Neural-network predictions for materials that may not exist (not calculations).

* monoclinic Ag-Au-Al compound Ag2Au3Al2(101) slab [C2/m]: ML-r2SCAN surface energy per unit area 0.93 J/m^2
* orthorhombic Sr-Pd-Pb compound SrPdPb(100) slab [Pnma]: ML-r2SCAN surface energy per unit area 0.78 J/m^2
* hexagonal lanthanum platinum indium germanide La7Pt5In6Ge3(10-10) slab [P-6]: ML-r2SCAN surface energy per unit area 1.07 J/m^2
* monoclinic scandium oxide Sc2O(100) slab [P2/m]: ML-r²SCAN+rVV10 surface energy per unit area 1.34 J/m^2
* NiPdSb2 [P-3m1], (0001) surface: ML-r2SCAN surface energy per unit area 1.04 J/m^2
* RbSr2ZrO4F [P-1], (01-1) surface: ML-r2SCAN surface energy per unit area 0.54 J/m^2
* monoclinic copper nickel silicide Cu2NiSi(010) slab [P21/m]: ML-r2SCAN surface energy per unit area 1.57 J/m^2
* hexagonal thallium scandium oxide TlScO2(10-12) slab [P63/mmc]: ML-r²SCAN+U surface energy per unit area 0.63 J/m^2
* SrMo2O6 [P4/m], (130) surface: ML-r2SCAN surface energy per unit area 0.82 J/m^2
* hexagonal zirconium tin oxide Zr5Sn3O(10-10) slab [P63/mcm]: ML-r2SCAN surface energy per unit area 1.45 J/m^2
* tetragonal Fe-Pd-Ag compound FePd5Ag2(114) slab [I4/mmm]: ML-r2SCAN surface energy per unit area 1.39 J/m^2
* orthorhombic cesium sodium aluminum oxide Cs3NaAl4O8(010) slab [Pmm2]: ML-r²SCAN+U surface energy per unit area 0.86 J/m^2